About these data: all values are estimated by a machine-learned model of the named method and are neither calculated nor measured. Some random noise has been added.

Method: ML-estimated HSE06 hybrid DFT; property: binding energy (positive if they attract) (between neutral defects); structure: a complex of a ruthenium substitutional on aluminum and a nitrogen vacancy in aluminium nitride; value: about 2.0 eV.
The short answer is that the ML-estimated HSE06 hybrid DFT Eb for neutral pair from neutral constituents (> 0 is attractive) for substitutional H on the O site paired with a Zr interstitial in cubic Y2O3 is 1.46 eV.
[ML-estimated HSE06 hybrid DFT] The binding energy (positive if they attract) (between neutral defects) for the manganese-cobalt pair (Mn_{Ge}–Co_{i}) in α-quartz GeO2 (P3121) is 4.3 eV.
Here the binding energy (positive if they attract) (between neutral defects) for Nb_Ga–C_Ga in zinc-blende gallium arsenide (#216) is given by ML-estimated HSE06 hybrid DFT as about 0.6 eV.
For a Ba substitutional on Hf paired with a Br substitutional on O in m-hafnium oxide, we find the ML-estimated HSE06 hybrid DFT binding energy (positive if they attract) (between neutral defects) to be 4.7 eV.
For a system consisting of Sb_O-N_i in ceria (CeO2) (Fm-3m, No. 225), the ML-estimated HSE06 hybrid DFT binding energy (positive if they attract) (between neutral defects) is 0.6 eV.
